Crystal & Theory & Remark & Barrier height ΦBp [eV] \\
\hline
P4/nmm TaMoN(001) contact to P-3m1 CaCd2As2(0001) & ML-r2SCAN+rVV10 with HSE06 band edges & this method failed a lab check & 0.78 \\
Fm-3m NbN(100) on R-3c CaCO3(10-14) & ML-r2SCAN+rVV10 with HSE06 band edges & this method failed a lab check & 4.89 \\
Fm-3m ZrN(100) contact to Ibam SiS2(010) & ML-r2SCAN+rVV10 with HSE06 band edges & this method failed a lab check & 3.08 \\
Pm-3m ZrRu(100) contact to Fm-3m MnS(100) & ML-r2SCAN+rVV10 with HSE06 band edges & this method failed a lab check & 1.58 \\
P63/mmc Pt2B(0001) on P-4m2 Si3Ge(112) [diamond structure (110)] & ML-r2SCAN+rVV10 with HSE06 band edges & this method failed a lab check & 0.30 \\
I4_1md NbP(001) contact to Pnma GdGaO3(100) & ML-r2SCAN+rVV10 with HSE06 band edges & this method failed a lab check; 4f levels left out & 4.03 \\
Pa-3 PdAs2(110) contact to I-4 Cu2ZnGeTe4(001) & ML-r2SCAN+rVV10 with HSE06 band edges & this method failed a lab check & 0.15 \\
Fm-3m Cu(100) on F-43m NdPdBi(110) & ML-r2SCAN+rVV10 with HSE06 band edges & this method failed a lab check; 4f levels left out & -0.07 \\
P4_2/mnm MoO2(001) contact to Pnna GeAsSe(001) & ML-r2SCAN+rVV10 with HSE06 band edges & this method failed a lab check & 1.67 \\
P6_3/mmc AuSn(10-11) contact to F-43m GaSb(110) & ML-r2SCAN+rVV10 with HSE06 band edges & this method failed a lab check & 0.04 \\
P4_2/mnm MoO2(100) contact to P-3m1 CaMg2Bi2(0001) & ML-r2SCAN+rVV10 with HSE06 band edges & this method failed a lab check & -0.40 \\
P6_3/mcm Sc5Ge3(0001) contact to Pnma Sb2S3(100) & ML-r2SCAN+rVV10 with HSE06 band edges & this method failed a lab check & 1.24 \\